Q: What does ML-r²SCAN+rVV10 give for K2ZnCdSb2 (No. 59) (at 300 K)?
A: The phonon thermal conductivity for a grain size of 100 nm is 1.0 W/mK.

Q: What does ML-DFT-r2SCAN give for La12BiSbO24 (No. 2) (at 300 K)?
A: The phonon thermal conductivity for a grain size of 100 nm is 2.1 W/mK.

Task: estimate the ML-r²SCAN+U result for MgScIrO6 (No. 1) (at 300 K).
Answer: phonon thermal conductivity for a grain size of 100 nm 4.0 W/mK

Task: estimate the ML-DFT-r2SCAN result for K3Li5SiAs2P2 (No. 82) (at 300 K).
Answer: phonon thermal conductivity for a grain size of 100 nm 1.2 W/mK

Task: estimate the ML-r²SCAN+rVV10 result for LiNd6BeCu6Sb9 (No. 216) (at 300 K).
Answer: phonon thermal conductivity for a grain size of 100 nm 1.7 W/mK

Task: estimate the ML-DFT-r2SCAN result for BaSrTa2O7 (Immm) (at 300 K).
Answer: phonon thermal conductivity for a grain size of 100 nm 3.4 W/mK

Task: estimate the ML-DFT-r2SCAN result for In7RhSiO8 (No. 216) (at 300 K).
Answer: phonon thermal conductivity for a grain size of 100 nm 2.8 W/mK

Q: What does ML-DFT-r2SCAN give for Ca3ZnB2P6 (No. 12) (at 300 K)?
A: The phonon thermal conductivity for a grain size of 100 nm is 2.3 W/mK.